Surrogate-model predictions

estimated HSE06 hybrid DFT run on 4H-silicon carbide, strontium–oxygen complex (Sr_{Si}–O_{C}) (remark: shallow levels aren't counted) finished: (+2/+1) charge transition level above the VBM = 0.29 eV
ML-HSE06 hybrid DFT run on wurtzite ZnO [P63mc], Ge on Zn's site next to interstitial H (remark: shallow levels aren't counted) finished: (+3/+1) charge transition level above the VBM = 1.65 eV
ML-HSE06 hybrid DFT run on HfO2 [Pca21], Fe migration by the vacancy mechanism, polar orthorhombic, on Hf's site, paired with a vacancy of Hf, charge -5 finished: migration barrier = 2.48 eV
ML-estimated HSE06 hybrid DFT run on w-aluminum nitride, manganese–tungsten complex (Mn_{i}–W_{Al}) (remark: shallow levels aren't counted) finished: (+3/+2) charge transition level above the VBM = 1.54 eV
ML-HSE06 hybrid DFT run on diamond (carbon), cobalt–vacancy complex (Co_{i}–V_{C}) (remark: shallow levels aren't counted) finished: (-1/-2) charge transition level below the CBM = 0.42 eV
ML-estimated r2SCAN meta-GGA run on trigonal lanthanum oxide (La2O3) [#164], migration of the palladium interstitial, hexagonal, charge state 0 finished: migration barrier = 0.68 eV
ML-HSE06 hybrid DFT run on bixbyite indium oxide [#206], iron–titanium complex (Fe_{i}–Ti_{In}) finished: pairing energy (positive = bound) for (Ti_{In}-Fe_{i})•• formed from Ti_{In}• + Fe_{i}• = -0.27 eV
ML-estimated HSE06 hybrid DFT run on cubic Y2O3 [Ia-3], As on O's site next to Ta on Y's site (remark: shallow levels aren't counted) finished: (+5/+3) charge transition level above the VBM = 1.37 eV